- ordered Ga0.875Al0.125Sb [No. 216]: ML-r²SCAN high-frequency relative permittivity 14.5
- K3SbS3 [No. 198]: ML-HSE high-frequency relative permittivity 3.67
- AuRaF6 [No. 2]: ML-HSE high-frequency relative permittivity 2.89
- Al2ScRa9H3O12 [No. 14]: ML-r²SCAN high-frequency relative permittivity 3.78
- CsCaAlAg6F12 [P-1]: ML-HSE high-frequency relative permittivity 2.64
- Rb5PaO5 [Cc]: ML-HSE high-frequency relative permittivity 2.87
- ordered Na0.125Li1.875O [No. 160]: ML-r²SCAN high-frequency relative permittivity 2.74
- Mn3Cu2P6RuO24 [Pmc21]: ML-HSE high-frequency relative permittivity 3.57
- Cd3TeS2 [Fdd2]: ML-HSE high-frequency relative permittivity 5.94
- Sn3MnBaS6 [No. 144]: ML-r²SCAN and r²SCAN+rVV10 high-frequency relative permittivity 7.41
- MnFe3Bi2F18 [P2/m]: ML-HSE06, on the structure from r²SCAN+U high-frequency relative permittivity 2.62
- TaMnVO3F5 [Cc]: ML-HSE high-frequency relative permittivity 3.07
- RbYN4H8 [No. 5]: ML-r²SCAN and r²SCAN+rVV10 high-frequency relative permittivity 2.75
- CsSc3O5 [P-6m2]: ML-r²SCAN high-frequency relative permittivity 3.96
- V5CaO7 [No. 14]: ML-PBEsol+U high-frequency relative permittivity 10.5
- TiF4 [No. 14]: ML-HSE high-frequency relative permittivity 2.32
- LuNbO4 [Pnc2]: ML-HSE high-frequency relative permittivity 4.40
- ordered BaSi0.5Ge0.5SeS6 [No. 188]: ML-r²SCAN high-frequency relative permittivity 5.39
- HfO(C2O4) [Pnma]: ML-HSE high-frequency relative permittivity 3.13
- Ti2K3Cs2F13 [No. 71]: ML-HSE high-frequency relative permittivity 2.09
- Nb4Ra5O15 [No. 155]: ML-HSE high-frequency relative permittivity 4.29
- BaLaAgTe2S [Cmcm]: ML-HSE high-frequency relative permittivity 6.94
- FeAgP2O7 [No. 5]: ML-r²SCAN high-frequency relative permittivity 3.90
- Y3O4 [P21/c]: ML-HSE high-frequency relative permittivity 5.12